This document contains no calculations or measurements, only machine-learned estimates of what each named method would give. Some random noise has been added.

We consider Cl at an interstitial site bound to a dopant-vacancy complex of composition S2V in Ge, for which the ML-estimated HSE06 capture energy (drop in energy on adding one neutral interstitial to the neutral cluster) is 3.2 eV.
Within ML-estimated r2SCAN+rVV10, the relaxed work of adhesion for Na(110) on baddeleyite-type ZrO2(111) with N at a coverage of 1.50 ML trapped beneath the film (remark: this method failed a lab check: a work of adhesion's change between two substrates) comes to 0.7 J/m².
For the Au interstitial at the boundary between SiGe(001) and a film of Mg (remark: an idealized interface), the bulk-to-interface transfer energy (dopant energy at the best interface site minus that in the semiconductor) at the ML-estimated r2SCAN level of theory is -3.43 eV.
Applied to an overlayer of Cu(001) on W5Si3(101) (W5Si3 structure) with O at a coverage of 1/2 ML at the buried interface (remark: this method has passed no lab check, and failed one on pairs that react), ML-estimated r2SCAN+rVV10 gives the film-substrate work of separation (including relaxation, with the impurity remaining on the surface where it is more stable) as 1.5 J/m2.
The ML-estimated HSE06 prediction for the incremental interstitial binding energy of an extra C atom between lattice sites bound to the B3V complex in silicon (remark: all defects neutral) is 3.42 eV.
We report the ML-estimated r2SCAN separation energy per unit area (after relaxation, impurity kept on the side that minimizes the energy) for the Cr(110)/rock salt-type TiN(110) interface after the addition of F at 6.6 atoms per nm² (remark: not checked against measurements) as 0.71 J/m².
Note that the ML-estimated r2SCAN segregation energy per atom (most stable interface position minus a position inside the semiconductor) for the Y5Ge3/Si(001) heterointerface hosting a single H interstitial (remark: an idealized interface) is -0.8 eV.
With the ML-estimated r2SCAN functional, the dopant segregation energy (positive if the dopant prefers the semiconductor interior to every interface site) for Mg substituting for Si sitting between the Zr2Si film and the Si(111) surface (remark: an idealized interface) works out to about -3.0 eV.
The ML-estimated HSE06 functional places the cluster binding energy (isolated neutral vacancy and dopants minus the neutral cluster) for the AlP3V cluster in silicon at 6.1 eV.
Q: What is the ML-estimated HSE06 pair binding energy (energy of the isolated neutral defects minus that of the neutral pair) for the Pt interstitial in the first coordination shell of the Nb_i defect in orthorhombic Si2N2O? A: about 2.0 eV.
ML-estimated HSE06 puts the pair binding energy for the nearest-neighbour configuration of P on the S sublattice and an added Au atom on top of the layer in monolayer WS2 (remark: all defects neutral) at 1.65 eV.
ML-estimated r2SCAN puts the work of separation after relaxation for a film of TiAl(101) on NiSi2(111) (fluorite structure) with C at a coverage of 3/4 ML at the interface (remark: not checked against measurements) at 1.9 J/m².
Note on the Y-on-Ge substitution immediately neighbouring interstitial Zn in germanium: binding energy (cost of moving the two defects far apart, all species neutral) with ML-estimated HSE06 is 3.3 eV.
For a system consisting of the CuZn(110)/Mo2C(111) (ζ-Fe2N structure) junction incorporating S impurities at 4.8e14 cm⁻² (remark: this method has passed no lab check, and failed one on pairs that react), the ML-estimated r2SCAN+rVV10 relaxed work of adhesion is 1.55 J/m².
Next is Si substituting for Ge placed at the MoSi2-on-Ge(001) interface (remark: an idealized interface), where ML-estimated r2SCAN puts the dopant segregation energy (best interface site relative to the semiconductor interior, negative if the interface is preferred) at 0.0 eV.
The pair binding strength (energy by which the neutral pair lies below its separate neutral constituents) for LaAlO3 with Ni occupying one La site sitting right next to the Cl-on-O substitution, according to ML-estimated HSE06, is 2.16 eV.
